Machine-learning estimates, not calculations

Formula & Space group & System & Method & Remark & Result \\
\hline
rutile TiO2 & P42/mnm & Mn on Ti's site next to S on O's site & ML-predicted HSE & - & binding energy (positive if they attract) (Fermi level at the host's own trapped hole's level) -0.58 eV \\
θ-aluminum oxide & C2/m & Cd$_{Al}$–Li$_{i}$ pair & ML-estimated HSE & - & binding energy (positive if they attract) (Fermi level at mid-gap) 0.78 eV \\
beta-silicon nitride & - & Ag$_{Si}$–Al$_{Si}$ pair & ML-HSE & - & binding energy (positive if they attract) (between neutral defects) 0.51 eV \\
TaC (tantalum carbide) & Fm$\bar{3}$m & vacancy-assisted diffusion of substitutional germanium on carbon sites, rock-salt & ML-r²SCAN & - & migration barrier 4.1 eV \\
bixbyite indium(III) oxide & Ia$\bar{3}$ & Y$_{In}$–Li$_{i}$ pair & estimated HSE & - & binding energy (positive if they attract) (Y_In(0) + Li_i(+1) → Y_In–Li_i(+1)) 0.01 eV \\
Ge (germanium) & - & Zn$_{Ge}$–K$_{i}$ pair & estimated HSE & - & binding energy (positive if they attract) (between neutral defects) 1.46 eV \\
m-hafnia & - & Fe$_{Hf}$–Hf$_{i}$ pair & surrogate HSE & - & binding energy (positive if they attract) (Fermi level at the conduction band's bottom) 0.95 eV \\
monoclinic zirconium dioxide & P2$_1$/c & As$_{O}$–Te$_{O}$ pair & estimated HSE & - & binding energy (positive if they attract) (between neutral defects) 0.95 eV \\
rutile tin dioxide & P4$_2$/mnm & Ga$_{Sn}$–La$_{Sn}$ pair & ML-HSE & shallow levels aren't counted & transition level above valence band (-1/-2) 1.61 eV \\
GaAs (gallium arsenide) & - & S$_{As}$–Zr$_{Ga}$ pair & estimated HSE & - & binding energy (positive if they attract) (S_As(+1) + Zr_Ga(+1) → S_As–Zr_Ga(+2)) -0.3 eV \\
GaN (gallium nitride) & - & Na$_{Ga}$–O$_{i}$ pair & ML-estimated HSE & - & binding energy (positive if they attract) (Fermi level at the conduction band's bottom) -0.6 eV \\
HfZrO$_4$ (HZO) & Pc & C$_{O}$–P$_{Zr}$ pair, ordered arrangement of the alloy atoms & surrogate HSE & shallow levels aren't counted & transition level below conduction band (+5/+3) 2.94 eV \\
InGaZnO$_4$ (IGZO) & P2/m & Ga$_{Zn}$–P$_{O}$ pair, ordered arrangement of the alloy atoms & ML-predicted HSE & shallow levels aren't counted & transition level above valence band (+1/0) 1.5 eV \\
hexagonal germania & - & Ti$_{Ge}$–Li$_{i}$ pair & ML-HSE & - & binding energy (positive if they attract) (Ti_Ge(0) + Li_i(+1) → Ti_Ge–Li_i(+1)) 0.09 eV \\
β-Ga2O3 & C2/m & Mo on Ga's site next to a vacancy of Ga & surrogate HSE & - & binding energy (positive if they attract) (Mo_Ga(+1) + v_Ga(-2) → Mo_Ga–v_Ga(-1)) 2.31 eV \\
MgO & Fm-3m & Sb on Mg's site next to interstitial Cl & estimated HSE & - & binding energy (positive if they attract) (Sb_Mg(+3) + Cl_i(+1) → Sb_Mg–Cl_i(+4)) -1.29 eV \\
4H-silicon carbide & - & Cl$_{Si}$–Ni$_{i}$ pair & ML-HSE & - & binding energy (positive if they attract) (between neutral defects) 1.34 eV \\
BAs (boron arsenide) & F$\bar{4}$3m & diffusion of interstitial platinum, zinc-blende, q = +1 & ML-estimated r²SCAN & - & migration barrier 1.2 eV \\
ZnO (zinc oxide) & - & Fe$_{Zn}$–S$_{O}$ pair & surrogate HSE & shallow levels aren't counted & transition level above valence band (+1/0) 1.81 eV \\
ZnSe (zinc selenide) & - & Na$_{Zn}$–Si$_{Se}$ pair & ML-HSE & shallow levels aren't counted & transition level above valence band (-1/-2) 1.67 eV \\
quartz (silica) & P3$_2$21 & Ca$_{Si}$–Li$_{i}$ pair & estimated HSE & - & binding energy (positive if they attract) (Ca_Si(+1) + Li_i(+1) → Ca_Si–Li_i(+2)) 0.2 eV \\
Si (silicon) & - & cobalt interstitial adjacent to a vanadium interstitial & ML-estimated HSE & - & binding energy (positive if they attract) (Co_i(+1) + vanadium_i(0) → Co_i–vanadium_i(+1)) 0.59 eV \\
C (carbon) & Fd$\bar{3}$m & Be$_{i}$–Cl$_{i}$ pair & ML-estimated HSE & - & binding energy (positive if they attract) (Fermi level at mid-gap) 1.71 eV \\
zinc-blende SiGe & - & Ga$_{Si}$–C$_{i}$ pair, ordered arrangement of the alloy atoms & ML-predicted HSE & - & binding energy (positive if they attract) (Ga_Si(-1) + C_i(+1) + h⁺ → Ga_Si–C_i(+1)) 0.63 eV \\